Machine-learning estimates, not calculations

ML-estimated HSE06 predicts that an As–Mn defect pair (As_O–Mn_Al) in θ-Al₂O₃ (remark: shallow levels aren't counted) has a transition level above valence band (0/-1) of 3.5 eV. ML-estimated HSE06 predicts that a Na–P defect pair (Na_Hf–P_O) in m-HfO₂ (remark: shallow levels aren't counted) has a transition level above valence band (0/-2) of 3.29 eV. surrogate HSE06 predicts that Be on B's site next to interstitial Co in BN (space group F-43m) (remark: shallow levels aren't counted) has a transition level above valence band (0/-1) of 5.53 eV. ML-HSE06 gives a Zn–C defect pair (Zn_C–Cᵢ) in 4H-SiC a binding energy (positive if they attract) (Zn_C(-1) + C_i(0) → Zn_C–C_i(-1)) of 2.19 eV. ML-HSE06 gives a B–B defect pair (B_Ga–B_Ga) in wurtzite GaN (space group #186) a binding energy (positive if they attract) (between neutral defects) of -0.05 eV. ML-predicted r²SCAN predicts that Ge interstitial migration in zinc-blende BAs (q = +4) has a migration barrier of 2.74 eV. estimated HSE06 gives Sr on La's site next to interstitial vanadium (V, which isn't a vacancy) in hexagonal La2O3 (space group P-3m1) a binding energy (positive if they attract) (between neutral defects) of 3.97 eV. surrogate r²SCAN predicts that W interstitial migration in diamond-cubic C (q = +1) has a migration barrier of 3.2 eV. surrogate HSE06 predicts that a Se–Na defect pair (Se_As–Naᵢ) in cubic GaAs has a binding energy (positive if they attract) (Fermi level at mid-gap) of -0.4 eV. ML-r²SCAN predicts that K interstitial migration in tetragonal ZrO₂ (q = +1) has a migration barrier of 1.62 eV. ML-estimated HSE06 gives a H–Cl defect pair (H_Ge–Clᵢ) in diamond-cubic Ge a binding energy (positive if they attract) (H_Ge(-3) + Cl_i(+1) → H_Ge–Cl_i(-2)) of 1.42 eV. ML-r²SCAN gives F interstitial migration in tetragonal SrTiO₃ (q = -1) a migration barrier of 0.96 eV. ML-estimated HSE06 gives an Al–C defect pair (Al_In–C_As) in CuAu-I ordered In₀.₅Ga₀.₅As (an ordered alloy) a binding energy (positive if they attract) (between neutral defects) of -0.09 eV. ML-estimated HSE06 predicts that a Be–Sr defect pair (Be_Si–Sr_Si) in zinc-blende Si₀.₅Ge₀.₅ (an ordered alloy) has a binding energy (positive if they attract) (Be_Si(-2) + Sr_Si(0) + h⁺ → Be_Si–Sr_Si(-1)) of 0.78 eV. surrogate r²SCAN gives Pt interstitial migration in α-quartz SiO₂ (q = +1) a migration barrier of 0.58 eV. ML-estimated HSE06 gives As interstitial migration in rock-salt MgO (q = +1) a migration barrier of 0.88 eV. surrogate HSE06 gives an In–Na defect pair (In_Ge–Na_Ge) in α-quartz GeO₂ (space group #152) a binding energy (positive if they attract) (In_Ge(-1) + Na_Ge(0) → In_Ge–Na_Ge(-1)) of 1.12 eV. ML-estimated HSE06 predicts that a C–Fe defect pair (C_As–Feᵢ) in zinc-blende AlAs (space group #216) has a binding energy (positive if they attract) (Fermi level at mid-gap) of 0.66 eV. ML-predicted HSE06 predicts that a C–Nb defect pair (C_O–Nb_In) in bixbyite In₂O₃ (space group #206) has a binding energy (positive if they attract) (Fermi level at mid-gap) of -2.65 eV. ML-HSE06 predicts that vacancy-assisted diffusion of substitutional Re on Si sites in diamond-cubic Si (q = 0) has a migration barrier of 1.97 eV. ML-predicted HSE06 gives a Ta–Cu defect pair (Ta_Hf–Cuᵢ) in ordered Hf₀.₅Zr₀.₅O₂ (space group #7) (an ordered alloy) a binding energy (positive if they attract) (Ta_Hf(-1) + Cu_i(-1) → Ta_Hf–Cu_i(-2)) of 0.69 eV. ML-estimated HSE06 predicts that a Be–N defect pair (Be_Ga–Nᵢ) in β-Ga₂O₃ (space group #12) (remark: shallow levels aren't counted) has a transition level above valence band (+1/0) of 2.09 eV. estimated r²SCAN predicts that Al interstitial migration in zircon-type ZrSiO₄ (q = +1) has a migration barrier of 1.27 eV. estimated r²SCAN predicts that Ga interstitial migration in garnet Y₃Al₅O₁₂ (q = +3) has a migration barrier of 0.83 eV.